# A fitted model's guesses

Task: estimate the ML-r2SCAN+rVV10 result for Ag(001) in contact with orthorhombic perovskite-type NaTaO$_{3}$(120) (remark: this method failed a lab check).
Answer: work of separation 0.5 J/m²

Q: What does ML-r2SCAN+rVV10 with HSE06 band edges give for the Pbca ZnSb(010)/Pnma SrHfO$_{3}$(010) heterojunction?
A: The valence offset (film less substrate) is 3.2 eV.

Q: What does ML-r2SCAN+rVV10 give for amorphous (ZnO)$_{0.72}$(TeO$_{2}$)$_{0.18}$(WO$_{3}$)$_{0.1}$ (remark: a learned potential made the glass)?
A: The formation energy is -1.6 eV/atom.

Task: estimate the ML-r2SCAN+rVV10 result for amorphous (P$_{2}$O$_{5}$)$_{0.342}$(TiO$_{2}$)$_{0.658}$ (remark: a learned potential made the glass).
Answer: density 3.1 g/cm³